Calculated results with some random noise added

approximate HSE06 gives carbon replacing a gallium atom next to a manganese atom occupying a gallium site in wurtzite GaN (P63mc) an energy gain upon C_Ga(+1) + Mn_Ga(0) → C_Ga–Mn_Ga(+1) of 0.57 eV.

approximate HSE06 gives the Ca_Hf-Sn_Hf pair in monoclinic HfO2 (P21/c) (remark: the host may rearrange around Ca_Hf–Sn_Hf(0); the host may rearrange around Ca_Hf(0)) a binding energy for all-neutral constituents of -0.09 eV.